1. SrBe2N2 (I4/mcm, No. 140): ML-HSE06 optical dielectric constant 4.4